Within ML-r2SCAN, a neutral Sc vacancy in Mg₃Sc₂Si₃O₁₂ [Ia3̄d] (Sc-rich chemical potentials) is found to have a formation energy of 15.3 eV.
Within ML-r²SCAN+rVV10, a neutral Ca vacancy in Ca₂IrSi₃ [P6/mmm] (Ca-rich chemical potentials) is found to have a formation energy of 4.0 eV.
Within ML-r2SCAN, a neutral Ta vacancy in Sr₃MnTa₂O₉ [P3̄m1] (Ta-rich chemical potentials) is found to have a formation energy of 8.7 eV.
Within ML-r²SCAN+rVV10, a neutral Te vacancy in CaLaBiTe [F4̄3m] (Te-rich chemical potentials) is found to have a formation energy of 4.5 eV.
Within ML-r2SCAN, a neutral C vacancy in LaZr2C3 [C2/m] (C-rich) is found to have a formation energy of -0.3 eV.
A neutral Al vacancy in Hf4AlN3 [P63/mmc] (Al-rich) was studied in ML-r2SCAN, where its formation energy equals 3.0 eV.
Within ML-r2SCAN, a neutral O vacancy in K₂B₂Se₃O₁₀ [Pnma] (O-rich chemical potentials) is found to have a formation energy of 2.5 eV.
Within ML-r2SCAN, a neutral Al vacancy in In₂Al [Pnma] (Al-rich chemical potentials) is found to have a formation energy of 0.1 eV.
Within ML-r2SCAN, a neutral B vacancy in MgRh₄B₄ [R3m] (B-rich chemical potentials) is found to have a formation energy of 0.3 eV.
A neutral Si vacancy in Fe₆Si₅ [C2/m] (Si-rich chemical potentials) was studied in ML-r2SCAN, where its formation energy equals 1.5 eV.
A neutral S vacancy in Hg₂ZnS₃ [Cc] (S-rich chemical potentials) was studied in ML-r²SCAN+rVV10, where its formation energy equals 1.6 eV.
A neutral O vacancy in CuSnO3 [Pmma] (O-rich) was studied in ML-r²SCAN+rVV10, where its formation energy equals 3.2 eV.
Within ML-r2SCAN, a neutral Ga vacancy in MnGa₂ [R3̄m] (Ga-rich chemical potentials) is found to have a formation energy of 1.2 eV.
Within ML-r2SCAN, a neutral Fe vacancy in RhFe₂ [P4₂/mnm] (Fe-rich chemical potentials) is found to have a formation energy of 1.7 eV.
A neutral O vacancy in Li₃PaO₄ [I4̄2m] (O-rich chemical potentials) was studied in ML-r²SCAN+U, where its formation energy equals 6.4 eV.
Within ML-r2SCAN, a neutral La vacancy in La₂Pd₂In [P4/mbm] (La-rich chemical potentials) is found to have a formation energy of 3.1 eV.
Within ML-r2SCAN, a neutral Ag vacancy in As2IrAg6 [Pc] (Ag-rich) is found to have a formation energy of 0.3 eV.
A neutral N vacancy in TiTa₅N₆ [C2/m] (N-rich chemical potentials) was studied in ML-r2SCAN, where its formation energy equals 1.5 eV.
A neutral Mn vacancy in MnRh₃Sb₄ [Pmna] (Mn-rich chemical potentials) was studied in ML-r²SCAN+rVV10, where its formation energy equals 0.5 eV.
A neutral Rh vacancy in MoRh₃ [P6₃/mmc] (Rh-rich chemical potentials) was studied in ML-r2SCAN, where its formation energy equals 2.4 eV.
Within ML-r2SCAN, a neutral Nb vacancy in GdNb₇O₁₉ [P6̄c2] (Nb-rich chemical potentials) is found to have a formation energy of 13.9 eV.
Within ML-r2SCAN, a neutral Tl vacancy in thallic sulfide [R3̄m] (Tl-rich chemical potentials) is found to have a formation energy of 2.0 eV.
A neutral Cu vacancy in CuScS₂ [P3m1] (Cu-rich chemical potentials) was studied in ML-r²SCAN+rVV10, where its formation energy equals 0.4 eV.
A neutral Al vacancy in YFe₂Al₁₀ [Cmcm] (Al-rich chemical potentials) was studied in ML-r2SCAN, where its formation energy equals 1.2 eV.
A neutral Pd vacancy in WPd₃ [P6₃/mmc] (Pd-rich chemical potentials) was studied in ML-r2SCAN, where its formation energy equals 1.7 eV.
Within ML-r2SCAN, a neutral O vacancy in Lu₂O₂Te [I4/mmm] (O-rich chemical potentials) is found to have a formation energy of 6.5 eV.
A neutral N vacancy in GaAl₂BN₄ [P4₂/mmc] (N-rich chemical potentials) was studied in ML-r2SCAN, where its formation energy equals 3.8 eV.
A neutral Cr vacancy in CrMn₄Si₂ [Pnnm] (Cr-rich chemical potentials) was studied in ML-r2SCAN, where its formation energy equals 1.2 eV.
A neutral O vacancy in Mg2BiSbO6 [P21/c] (O-rich) was studied in ML-r²SCAN+U, where its formation energy equals 3.8 eV.
A neutral O vacancy in CuSc₇O₁₂ [R3̄] (O-rich chemical potentials) was studied in ML-r2SCAN, where its formation energy equals 2.3 eV.
A neutral F vacancy in ScNbF7 [C2/m] (F-rich) was studied in ML-r2SCAN, where its formation energy equals 5.7 eV.
Within ML-r²SCAN+rVV10, a neutral K vacancy in Cs₃K₂AgBi₂ [R3̄m] (K-rich chemical potentials) is found to have a formation energy of 1.4 eV.